Estimates for ideal, clean interfaces

According to surrogate r2SCAN+rVV10, cubic RuAl (111) on Td-WTe2 (001) has a work of separation of 1.88 J/m^2. According to surrogate r2SCAN+rVV10, CaCu5-type ThIr5 (10-10) on orthorhombic ScSi (010) has a work of separation of 3.89 J/m^2. At the surrogate r2SCAN+rVV10 level, trigonal CaO2H2 (0001) on hexagonal MoTe2 (0001) shows a work of separation of 0.28 J/m^2. According to surrogate r2SCAN+rVV10, Ag(111) on HfSi(210) (FeB structure) (remark: this method has passed no lab check, and failed one on pairs that react) has a work of separation of 2.2 J/m^2. At the surrogate r2SCAN+rVV10 level, P6/mmm HfB2(10-11) on P42/mnm MgF2(100) (remark: this method failed a lab check: work of separation) shows a work of separation of 1.38 J/m^2. According to surrogate r2SCAN+rVV10, monoclinic Pt3Si (11-1) on rhombohedral Y2C (0001) has a work of separation of 3.84 J/m^2. At the surrogate r2SCAN+rVV10 level, the Pt (001)/B-ended MgB2 (10−14) interface (remark: this method has passed no lab check, and failed one on pairs that react) shows a work of separation of 4.3 J/m^2. At the surrogate r2SCAN+rVV10 level, P63/mmc Ti3Al(0001) on Pm-3m FeCo(110) shows a work of separation of 4.91 J/m^2. According to surrogate r2SCAN+rVV10, δ-Ni2Si (001) on bcc Na (100) has a work of separation of 1.56 J/m^2. According to surrogate r2SCAN+rVV10, cubic ZrRu (110) on rhombohedral TlBiTe2 (0001) (remark: this method failed a lab check: work of separation) has a work of separation of 1.64 J/m^2. At the surrogate r2SCAN+rVV10 level, the Be (0001)/VSi2 (11−21) interface (remark: this method has passed no lab check, and failed one on pairs that react) shows a work of separation of 2.77 J/m^2. At the surrogate r2SCAN+rVV10 level, Fm-3m DyH2(111) on P6/mmm YB2(10-11) shows a work of separation of 1.77 J/m^2.